Q: What does ML-r²SCAN give for intermetallic Nb₃Cu₂In₃ (P-62m)?
A: The predicted band gap is 0.00 eV.